ML-HSE gives the Li_Cd defect in orthorhombic CdBe2Se3 [Fdd2, #43] (remark: further charges may be stable) a (-/0) CTL above the VBM of 0.21 eV.

ML-HSE gives Sb on Ge's site in GeSi3O8 [P3221] (remark: further charges may be stable) a (-/0) CTL above the VBM of 4.32 eV.

ML-DD-RSH-CAM predicts that W on Nb's site in Cu3NbTe4 [P-43m] (remark: further charges may be stable) has a (-/0) CTL above the VBM of 1.53 eV.

ML-HSE predicts that the Ta_i defect in monoclinic Ta3As3Se4O8 [C2, #5] (remark: further charges may be stable) has a (-/0) CTL above the VBM of 1.74 eV.

ML-r2SCAN+rVV10 with HSE06 band edges predicts that the S_Ni defect in orthorhombic K2NiS2 [Immm, #71] (remark: further charges may be stable) has a (-/0) CTL above the VBM of 1.69 eV.

ML-r2SCAN+rVV10 with HSE06 band edges predicts that C on As's site in MgZnSn2As4 [I-4] (remark: further charges may be stable) has a (-/0) CTL above the VBM of 0.00 eV.

ML-r2SCAN with HSE06 band edges gives Fe on Sn's site in BaCaSn2O6 [P4/mmm] (remark: further charges may be stable) a (-/0) CTL above the VBM of 1.73 eV.

ML-HSE gives the Ru_Sn defect in orthorhombic BeSnAsP [I212121, #24] (remark: further charges may be stable) a (-/0) CTL above the VBM of 0.74 eV.

ML-r2SCAN with HSE06 band edges gives the Cl_S defect in tetragonal copper zinc silicon sulfide [I-42m, #121] (remark: further charges may be stable) a (-/0) CTL above the VBM of 2.08 eV.

ML-HSE gives the Al_Sn defect in orthorhombic BaAu2SnS4 [C2221, #20] (remark: further charges may be stable) a (-/0) CTL above the VBM of 0.02 eV.

ML-r2SCAN with HSE06 band edges predicts that interstitial Zn in K4ZnF6 [R-3c] (remark: further charges may be stable) has a (-/0) CTL above the VBM of 6.58 eV.

ML-r2SCAN with HSE06 band edges gives the Zn_Al defect in tetragonal zinc thioaluminate [I-4, #82] (remark: further charges may be stable) a (-/0) CTL above the VBM of 1.05 eV.

ML-HSE predicts that the Co_Ga defect in rhombohedral ordered Ga0.8Al0.2Sb [R3m, #160] (remark: further charges may be stable) has a (-/0) CTL above the VBM of 0.00 eV.

ML-r2SCAN+rVV10 with HSE06 band edges predicts that Se vacancy in WMo3Se8 [P-6m2] (remark: further charges may be stable) has a (-/0) CTL above the VBM of 0.85 eV.

ML-HSE predicts that O vacancy in LaCO2 [R-3m] (remark: further charges may be stable) has a (-/0) CTL above the VBM of 3.53 eV.

ML-r²SCAN gives the Cd_Ag defect in triclinic Ag3SO4 [P-1, #2] (remark: further charges may be stable) a (-/0) CTL above the VBM of 1.75 eV.

ML-HSE predicts that interstitial H in Na3SbO3 [I-43m] (remark: further charges may be stable) has a (-/0) CTL above the VBM of 2.79 eV.

ML-DD-RSH-CAM gives the V_Mn defect in tetragonal MnCdZn2Te4 [I-42m, #121] (remark: further charges may be stable) a (-/0) CTL above the VBM of 0.69 eV.

ML-HSE gives the Te_Mg defect in tetragonal ordered Mg0.5Zn0.5Te [P-4m2, #115] (remark: further charges may be stable) a (-/0) CTL above the VBM of 1.72 eV.

ML-HSE predicts that the V_O defect in monoclinic Ta2SiO7 [C2, #5] (remark: further charges may be stable) has a (-/0) CTL above the VBM of 4.57 eV.

ML-DD-RSH-CAM predicts that the Sn_i defect in monoclinic Sr5Sn2N6 [C2/c, #15] (remark: further charges may be stable) has a (-/0) CTL above the VBM of 2.15 eV.

ML-r2SCAN+rVV10 with HSE06 band edges gives the P_S defect in tetragonal CsTmS4 [P4/nbm, #125] (remark: further charges may be stable; 4f levels left out) a (-/0) CTL above the VBM of 0.56 eV.

ML-r2SCAN with HSE06 band edges predicts that the Ca_B defect in orthorhombic calcium pyroborate [Ima2, #46] (remark: further charges may be stable) has a (-/0) CTL above the VBM of 1.44 eV.

ML-r2SCAN+rVV10 with HSE06 band edges predicts that the Ag_Ra defect in orthorhombic RaInAgTe3 [Cmcm, #63] (remark: further charges may be stable) has a (-/0) CTL above the VBM of 0.01 eV.

ML-r2SCAN+rVV10 with HSE06 band edges gives Zn vacancy in AgCuZnGeSe4 [P-1] (remark: further charges may be stable) a (-/0) CTL above the VBM of 0.09 eV.

ML-r2SCAN with HSE06 band edges predicts that the F_O defect in cubic magnesium gallate [Fd-3m, #227] (remark: further charges may be stable) has a (-/0) CTL above the VBM of 5.13 eV.

ML-r2SCAN with HSE06 band edges predicts that N on B's site in Si16BC14N [Pmm2] (remark: further charges may be stable) has a (-/0) CTL above the VBM of 2.02 eV.

ML-HSE predicts that the Se_Mo defect in monoclinic MnMoSeS2 [C2, #5] (remark: further charges may be stable) has a (-/0) CTL above the VBM of 0.77 eV.

ML-HSE gives the N_O defect in monoclinic Al4SiO8 [C2/m, #12] (remark: further charges may be stable) a (-/0) CTL above the VBM of 2.14 eV.

ML-r2SCAN+rVV10 with HSE06 band edges gives the V_S defect in orthorhombic BaNdSn2S6 [Pmc21, #26] (remark: further charges may be stable; 4f levels left out) a (-/0) CTL above the VBM of 1.02 eV.

ML-r2SCAN with HSE06 band edges gives the Zn_Al defect in monoclinic Al2Si2O7 [C2/c, #15] (remark: further charges may be stable) a (-/0) CTL above the VBM of 2.14 eV.

ML-r2SCAN with HSE06 band edges gives the Si_Al defect in tetragonal aluminum nitride [P42/mnm, #136] (remark: further charges may be stable) a (-/0) CTL above the VBM of 5.14 eV.